Learned estimates of DFT results.

[ML-DFT-r2SCAN] orthorhombic HgAg2I6Cl3O24 in Pbca, orthorhombic, at 300 K: frequency below which heat is carried (50%) = 27.6 cm-1
[ML-r2SCAN+U] FeVF4 in Cmmm: elastic constant (C11) = 204 GPa
[ML-r2SCAN+rVV10 shifted to the HSE06 gap] trigonal SnIn2Cd6Rb2Cs3Br21 in P-3m1, trigonal: refractive index at 589 nm = 2.03
[ML-DFT-r2SCAN] tetragonal Al3V in I4/mmm, tetragonal (remark: probably metallic, and in good metals electrons carry most of the heat): minimum lattice thermal conductivity = 1.84 W/(m K)
[ML-DFT-r2SCAN] hexagonal ZnAu4Ca5 in P6/m, hexagonal: reflectance (633 nm) = 72.0 %
[ML-DFT-r2SCAN] tetragonal GaZn4Zr5 in P4/mmm, tetragonal: elastic constant (C33) = 134 GPa
[ML-DFT-r2SCAN] tetragonal CoFe3Ge12 in P4/mmm, tetragonal: magnetisation = 0.001 T
[ML-DFT-r2SCAN] orthorhombic Cu3Ta9La in Cmce, orthorhombic: resistivity times mean free path along worst axis = 25.4 ×10⁻¹⁶ Ω m²
[ML-r2SCAN+rVV10 with HSE06 band edges] tetragonal ordered ZnSe0.5S0.5 in P-4m2, tetragonal, S-site vacancy, in the growth that favours it most (remark: further charges may be stable): formation energy with Fermi level at valence band top (charge -1) = 4.49 eV
[ML-DFT-r2SCAN] Nb4AuRu5 in P4/mmm: interband ε2 (1 eV) = 41.2
[ML-HSEsol, of the electrons alone, at long wavelengths] trigonal AgAs3O8 in P-3, trigonal: refractive index = 1.83
[ML-r2SCAN with HSE06 band edges] 3C-SiC(100) contacted by Zr2Si (remark: this method failed a lab check): hole barrier = 1.83 eV
[ML-r2SCAN+rVV10] Pnma PtGe(001) on P63/mmc MoS2(0001): shortest distance across = 2.52 Å
[ML-r2SCAN with HSE06 band edges] sphene (TiCaSiO5) in C2/c, monoclinic, Li atom occupying a Ca lattice site (remark: further charges may be stable): transition level below conduction band (0/-1) = 3.62 eV
[ML-r2SCAN and r2SCAN+rVV10] rhombohedral Ir2Sn3S3 in R-3, rhombohedral: refractive index = 3.57
[ML-r2SCAN+U shifted to the HSE06 gap] monoclinic PdFeRbO4 in P2/m, monoclinic: direct absorption at 589 nm = 0.0 per μm
[ML-DFT-HSE06] Na3ScF6 in P21/c, F vacancy (remark: further charges may be stable): transition level below conduction band (0/-1) = 1.03 eV
[ML-r2SCAN+U shifted to the HSE06 gap] AcVFeF9 in R3m: refractive index at long wavelengths = 1.502
[ML-DFT-r2SCAN] Sr2Mg4Ge3Pb in P4/nmm: universal anisotropy index = 0.103
[ML-DFT-r2SCAN] tetragonal W2LaGe2C in P4/mmm, tetragonal: elastic constant (C66) = 114.3 GPa
[ML-DFT-r2SCAN] tetragonal Ru4BaSi2 in P4_2/mnm, tetragonal: size of the spin polarisation at Fermi level = 2.0 %
[ML-r2SCAN+rVV10 with HSE06 band edges] cubic ordered InSb0.25As0.75 in P-43m, cubic, Cr atom occupying an In lattice site, in the growth that favours it most (remark: further charges may be stable): formation energy with Fermi level at valence band top (charge +1) = 1.62 eV
[ML-DFT-r2SCAN] monoclinic Zn4BeGe2O10 in P2_1, monoclinic: Young's modulus = 100 GPa
[ML-DFT-r2SCAN] V5Ga3Ni13Sb in P4/mmm: resistivity times mean free path along worst axis = 32.1 ×10⁻¹⁶ Ω m²